crystal & symmetry & system & functional & remark & result \\
\hline
O$_{6}$Se$_{2}$Sn & P2$_{1}$/c & arsenic dopant on an oxygen site & ML-DFT-HSE06 & further charges may be stable & (0/-1) level relative to the valence band maximum 3.18 eV \\
Si$_{1-x}$Ge$_{x}$ (x = 0.6875)/Si$_{1-x}$Ge$_{x}$ (x = 0.15625) heterostructure, pseudomorphic on Si$_{0.75}$Ge$_{0.25}$(110) & - & - & ML-HSE06 with spin–orbit coupling & this method failed a lab check & conduction band offset E$_{c}$(Si$_{0.84375}$Ge$_{0.15625}$) − E$_{c}$(Si$_{0.3125}$Ge$_{0.6875}$) -0.19 eV \\
Si3Sn on amorphous ZrO2 & - & - & ML-DFT-r2SCAN & a learned potential made the glass; this method failed a lab check & effective work function of the metal on the dielectric 3.93 eV \\
LaPd2P2 & P4/nmm & - & ML-r²SCAN, quasi-harmonic to first order & - & r²SCAN orientation-averaged coefficient of linear thermal expansion at 300 K 14.1 ppm/K \\
Sr$_{3}$CdH$_{11}$C$_{7}$O$_{6}$ & Imm2 & - & ML-r²SCAN+rVV10 & - & bulk modulus B 43.5 GPa \\
N$_{8}$Ti$_{7}$ & P$\bar{4}$3m & (110) surface & ML-DFT-r2SCAN & - & electron work function 3.33 eV \\
Rb2Ba2UO6 & C2/m & - & ML-DFT-HSE06 & - & estimated E$_{g}$ 4.15 eV \\
HOSc & R3m & - & ML-optB86b-vdW & - & estimated E$_{g}$ 2.68 eV \\
MgO$_{6}$Ti$_{3}$ & R$\bar{3}$ & lithium dopant on a magnesium site & an ML model of the study of a defect (r²SCAN+rVV10, against HSE06's band edges) & further charges may be stable & ΔE$_{f}$ of the defect at midgap under optimal growth conditions for its formation -0.12 eV \\
Os3Mg on amorphous HfSiO4 & - & - & ML-DFT-r2SCAN & a learned potential made the glass & unrelaxed work of adhesion 1.69 J m-2 \\
DyTm3O6 & Ia-3 & - & ML-DFT-HSE06 & - & ε$_{inf}$ 3.57 \\
Sr2Ca2La2Sc2SiO12 & P-1 & - & ML-DFT-r2SCAN & - & static dielectric constant κ 25.0 \\
melt-quenched amorphous TiO$_{2}$–SrO–SiO$_{2}$ (39 mol% TiO$_{2}$, 31 mol% SrO, 30 mol% SiO$_{2}$) & - & - & ML-DFT-r2SCAN & a learned potential made the glass & per-atom formation energy -3.16 eV/atom \\
fcc Pd & - & Ag in dilute solid solution & ML-DFT-r2SCAN & - & solution energy relative to the elemental solute -0.01 eV \\
terbium monotelluride (100)/Zr$_{3}$Ge(100) & - & - & ML-r²SCAN+rVV10 & this method failed a lab check & work of separation 1.81 J m-2 \\
β-Al1.25In0.5Ga0.25O3/β-Al1.5In0.25Ga0.25O3 on β-Al0.75Ga1.25O3(−201) & - & - & an ML model of a dielectric-dependent hybrid with spin–orbit coupling & this method failed a lab check & valence band offset E$_{v}$(β-Al$_{1.25}$In$_{0.5}$Ga$_{0.25}$O$_{3}$) − E$_{v}$(β-Al$_{1.5}$In$_{0.25}$Ga$_{0.25}$O$_{3}$) 0.33 eV \\
zinc selenide/ZnS$_{0.6875}$Se$_{0.0625}$Te$_{0.25}$ heterostructure, pseudomorphic on Si$_{0.28125}$Ge$_{0.71875}$(001) & - & - & ML-HSE06 with spin–orbit coupling & this method failed a lab check & valence band offset E$_{v}$(ZnSe) − E$_{v}$(ZnS$_{0.6875}$Se$_{0.0625}$Te$_{0.25}$) -0.22 eV \\
YRh$_{5}$/gallium antimonide (110) metal-semiconductor junction & - & - & ML-DFT-r2SCAN & - & specific interface energy γ$_{i}$ -0.92 J m-2 \\
LiNaSn$_{2}$Te$_{3}$ & P6$_{3}$mc & (21$\bar{3}$0) surface, from the bulk band edges & ML-DFT-HSE06 & - & ionization potential (IP) 4.56 eV \\
Sn$_{3}$Te$_{4}$Zn & P$\bar{4}$3m & - & ML-HSEsol & without LO-TO splitting & top zone-centre optical mode 157 1/cm \\
ScFe10Zn5Be32 & F-43m & - & ML-DFT-r2SCAN & - & G-modulus 128 GPa \\
Ce$_{16}$Cu$_{2}$O$_{40}$Zr$_{3}$ & P$\bar{4}$ & cerium vacancy & ML-r²SCAN with HSE06 band edges & further charges may be stable & (+1/0) level relative to the valence band maximum 0.96 eV \\
interface between copper(111) and fluorite-type strontium fluoride (110) & - & - & ML-r²SCAN+rVV10 & this method failed a lab check & work of separation 0.44 J m-2 \\
C$_{2}$CrCuMgO$_{3}$Ti$_{2}$ & R3m & (0001) surface & ML-DFT-r2SCAN & - & surface energy γ 1.33 J m-2 \\